DyPbF7 (space group P2_1/c, no. 14); ML-r2SCAN; bulk modulus B_0 56 GPa
PtCu2Zn5 (space group I4/mmm), (101) surface; ML-r2SCAN; work function 4.34 eV
(221)-oriented Mg3Ag surface (space group Pm-3m, no. 221); ML-r2SCAN; work function 3.78 eV
Ge(SeO3)2 (space group P2_1/c, no. 14); ML-r2SCANh; static k value 7.1